Estimates for ideal, clean interfaces

When Pm-3n Mo3Ge(110) on P63/mmc LiNbO2(0001) is calculated with estimated r²SCAN+rVV10 (remark: this method failed a lab check: work of separation), the interfacial work of separation is 1.62 J/m^2.
When Fd-3m LaRh2(110) on Pm-3m Sr3BiN(110) is calculated with estimated r²SCAN+rVV10 (remark: this method failed a lab check: work of separation), the interfacial work of separation is 1.96 J/m^2.
We ran estimated r²SCAN+rVV10 on Pbcn W2C(101) on top of P21/m MoTe2(001) and found that its interfacial work of separation is 2.02 J/m^2.
We ran estimated r²SCAN+rVV10 on I4/mcm Mo5Ge3(110) on R-3m HgIn(01-12) and found that its interfacial work of separation is 2.22 J/m^2.